Estimated by a model fitted to DFT

[ML-HSE06] silicon (Si), N–Fe defect pair (N_Si–Fe_i): complex binding energy (EF at midgap, positive if bound) = 1.15 eV
[ML-HSE06] germanium (Ge), C–F defect pair (C_Ge–F_Ge): complex binding energy (neutral pair from neutral constituents, positive if bound) = 0.94 eV
[ML-predicted HSE06] 4H-silicon carbide, As–S defect pair (As_Si–S_Si) (remark: shallow levels aren't counted): double donor level (+/2+) above Ev = 1.68 eV
[surrogate HSE06] α-quartz germania [P3_121], F–K defect pair (F_O–K_i): complex binding energy ((F_O-K_i)^{2+} from F_O^{+} + K_i^{+}, positive if bound) = -0.46 eV
[ML-HSE06] gallium nitride (GaN), Ca–Te defect pair (Ca_Ga–Te_N) (remark: shallow levels aren't counted): triple donor level (2+/3+) above Ev = 0.35 eV
[ML-HSE06] HZO (HfZrO4) [Pc], Mn–C defect pair (Mn_Zr–C_i), modeled as an ordered alloy (remark: shallow levels aren't counted): triple donor level (2+/3+) above Ev = 1.88 eV
[ML-predicted HSE06] anatase titanium dioxide [I4_1/amd], Al–Ba defect pair (Al_Ti–Ba_Ti) (remark: shallow levels aren't counted): acceptor level (-/0) below Ec = 2.58 eV
[surrogate HSE06] monoclinic hafnia, Be–Nb defect pair (Be_Hf–Nb_Hf): complex binding energy ((Be_Hf-Nb_Hf)^{3-} from Be_Hf^{2-} + Nb_Hf^{-}, positive if bound) = -0.22 eV
[ML-HSE06] C [Fd-3m], S on C's site next to interstitial Cl: complex binding energy ((S_C-Cl_i)^{-} from S_C^{0} + Cl_i^{-}, positive if bound) = 2.56 eV
[ML-predicted HSE06] ZrO2 [P42/nmc], Ga migration by the vacancy mechanism, tetragonal, on Zr's site, paired with a vacancy of Zr, charge -5: migration barrier = 2.64 eV
[ML-estimated HSE06] rhombohedral LAO, In–Ti defect pair (In_Al–Ti_La): complex binding energy ((In_Al-Ti_La)^{-} from In_Al^{0} + Ti_La^{-}, positive if bound) = 0.24 eV
[ML-estimated HSE06] alpha-Al2O3 [R-3c], interstitial Cu next to interstitial Cu: complex binding energy (neutral pair from neutral constituents, positive if bound) = 2.69 eV
[ML-predicted r2SCAN] ZnO [P63mc], I migration by the interstitial mechanism, wurtzite, charge +1: migration barrier = 0.6 eV
[ML-estimated r2SCAN] cadmium telluride (CdTe), Ta diffusing interstitially, singly positive: migration barrier = 0.95 eV
[ML-estimated HSE06] bixbyite In2O3 [Ia-3], P on In's site next to Zr on In's site (remark: shallow levels aren't counted): transition level (+/3+) above Ev = 2.24 eV
[surrogate HSE06] beta-silicon nitride [P6_3/m], Nb–vacancy defect pair (Nb_Si–V_N): complex binding energy (EF at midgap, positive if bound) = 3.23 eV